Machine-learning estimates, not calculations

We ran surrogate r2SCAN+rVV10 on I4/mcm Ir3Si(110) on P63/mmc Re(10-10) and found that its work of interfacial separation is 5.8 J/m2.
When Pnma Ru2Si(010) on Fd-3m YPt2(100) is calculated with surrogate r2SCAN+rVV10, the work of interfacial separation is 3.43 J/m2.
We ran surrogate r2SCAN+rVV10 on Pt3Sn(111) bonded to N-terminated ε-Fe2N-type Ta2N(−12−11) (remark: this method has passed no lab check, and failed one on pairs that react) and found that its work of separation (WoS) is 3.2 J/m2.
When tetragonal TaMoN(001) covered by hexagonal Nb3S4(11-20) is calculated with surrogate r2SCAN+rVV10, the work of interfacial separation is 1 J/m2.
We ran surrogate r2SCAN+rVV10 on β-Ba2TiO4(010) covered by fcc Au(100) (remark: this method failed a lab check: work of separation) and found that its work of interfacial separation is 0.69 J/m2.
We ran surrogate r2SCAN+rVV10 on orthorhombic SiS2(010) covered by tetragonal BaMoO4(001) and found that its work of interfacial separation is 0.33 J/m2.
When Mg(0001) bonded to orthorhombic perovskite-type NaTaO3(001) is calculated with surrogate r2SCAN+rVV10 (remark: this method failed a lab check: a work of adhesion's change between two substrates), the work of separation (WoS) is 0.84 J/m2.
When B2 TiTc(100) covered by tetragonal WB(001) is calculated with surrogate r2SCAN+rVV10, the work of interfacial separation is 6.21 J/m2.
We ran surrogate r2SCAN+rVV10 on rhombohedral KHoS2(0001) covered by rock-salt MgO(100) and found that its work of interfacial separation is 0.19 J/m2.
We ran surrogate r2SCAN+rVV10 on bcc Li(100) covered by tetragonal Nb5Si3(110) and found that its work of interfacial separation is 2.34 J/m2.
We ran surrogate r2SCAN+rVV10 on tetragonal TiAlN2(110) [rock salt (100)] covered by orthorhombic Pd3Te2(110) and found that its work of interfacial separation is 1.28 J/m2.
We ran surrogate r2SCAN+rVV10 on 6H SiC(0001)B on Fm-3m Rb2Te(111) and found that its work of interfacial separation is 1.38 J/m2.
When I4/mmm Mn2Au(103) on P21212 Pd7Se4(110) is calculated with surrogate r2SCAN+rVV10, the work of interfacial separation is 2.48 J/m2.
We ran surrogate r2SCAN+rVV10 on cubic AuZn(100) covered by cubic Ca(110) and found that its work of interfacial separation is 2.52 J/m2.
When cubic ZnSe(110) covered by orthorhombic CaZrO3(001) is calculated with surrogate r2SCAN+rVV10, the work of interfacial separation is 0.99 J/m2.
We ran surrogate r2SCAN+rVV10 on trirutile MgSb2O6(100) covered by tetragonal Mo5Si3(100) (remark: this method failed a lab check: work of separation) and found that its work of interfacial separation is 3.35 J/m2.